Machine-learning estimates, not calculations

{"formula": "4H-SiC", "sg": "P63mc", "case": "germanium-barium pair (Ge_C–Ba_C)", "xc": "surrogate HSE06", "binding energy for Ba_C²⁻ + Ge_C⁰ -> (Ba_C-Ge_C)²⁻ (positive = bound) [eV]": -0.06}